A fitted model's guesses for possibly hypothetical materials.

According to ML-r2SCAN+rVV10, Pd(111) on top of B-terminated aluminium diboride-type ZrB2(0001) (remark: this method failed a lab check) has an ideal work of separation (W_sep) of 4.7 J/m^2. According to ML-r2SCAN+D3, amorphous Ge11Ga10Te49S30 (remark: a learned potential made the glass) has a form. energy of -0.2 eV atom⁻¹. At the ML-r2SCAN+rVV10 with HSE06 band edges level, a film of cubic ScPt3(100) on tetragonal TlInSe2(110) (remark: this method failed a lab check) shows a ΦBn of 0.1 eV. According to an ML model of the study of a defect (r2SCAN, against HSE06's band edges), interstitial H in In3AlP4 (space group P-43m) (remark: further charges may be stable) has a mid-gap defect formation energy in the most favourable chemical-potential limit of 1.8 eV. At the ML-r2SCAN with HSE06's shift level, a-In-Sb-Te (36 at.% Sb and 27 at.% Te, balance In) (remark: a learned potential made the glass; this method failed a lab check) shows a predicted Tauc gap energy ET of 0.3 eV. According to an ML model of a learned potential, amorphous Se61Sc39 oxynitride with 6% N has a ρ of 3.8 g/cc. At the ML-r2SCAN+U and HSE06 level, Mn3NbP4O16 (space group P1) shows an electronic dielectric constant of 3.3. According to ML-r2SCAN+rVV10, Ag(001) on top of Ti-terminated 211 MAX-type Ti2AlC(0001) (remark: this method failed a lab check) has an ideal work of separation (W_sep) of 3.3 J/m^2. According to ML-GW (G₀W₀@r2SCAN), AlSnBi3O8 (space group P-1) has a predicted energy band gap of 3.9 eV. At the ML-r2SCAN+rVV10 with HSE06 band edges level, the cubic PbTiO3(110)/hexagonal SrCuAs(10-10) heterojunction shows a VBM of the film relative to the substrate of -2.8 eV. At the ML-r2SCAN+rVV10 level, YS2H (space group P21/c) shows a predicted energy band gap of 2.5 eV. According to ML-DFT-r2SCAN, Hg4Ag5S3I2Br3 (space group P21/m) has a valence-band hole effective mass of 1.6 m₀. According to ML-r2SCAN+rVV10 with HSE06 band edges, I-4 Cu2ZnSnS4(001) on P-31m PbSb2O6(10-12) has a VBM of the film relative to the substrate of 1.8 eV. According to ML-DFT-HSE06, BSb3As2 (space group P21) has a static dielectric constant ε0 of 14. According to ML-DFT-r2SCAN, Sr6Ga2P3N3 (space group C2/c) has a bulk modulus B0 of 56 GPa. At the ML-r2SCAN, quasi-harmonic to first order level, CuPd6Ni2 (space group Fmmm) shows a direction-averaged linear expansion coefficient αL(300 K) computed with the r2SCAN functional of 13 ×10⁻⁶ K⁻¹. According to ML-DFT-HSE06, silver on the scandium site (AgSc) in ScAgO2 (space group R-3m) (remark: further charges may be stable) has a (0/−1) thermodynamic transition level above the valence band edge of 1.0 eV. At the ML-HSE06+SOC level, the junction between In0.5Al0.5As0.8125Sb0.1875 and Al0.25Ga0.75As0.0625P0.9375 on InP(110) (remark: this method failed a lab check) shows a VBM of the first layer relative to the second layer of 0.2 eV. According to ML-DFT-r2SCAN, Pb7Cd3Sr3F26 (space group Pmmm) has a predicted energy band gap of 4.5 eV. According to ML-DFT-r2SCAN, Rb2Te (space group Fm-3m) has an electronic dielectric constant of 3.2. At the ML-DFT-r2SCAN level, Mn2Sc2S5 (space group P2/c) shows an electron effective mass of 1.1 m₀. At the ML-DFT-r2SCAN level, Ba6Ir2ON6 (space group R-3) (remark: without LO-TO splitting) shows a highest-frequency Γ mode without LO–TO splitting of 786 cm⁻¹. According to ML-DFT-r2SCAN, Cs2GeF4 (space group P21/m) has a predicted energy band gap of 4.8 eV. According to ML-HSE06+SOC, the junction between Al0.875Ga0.125As0.6875P0.3125 and In0.1875Al0.8125As0.25Sb0.75 on GaAs0.125Sb0.875(001) (remark: this method failed a lab check) has a CBM of the second layer relative to the first layer of 0.7 eV.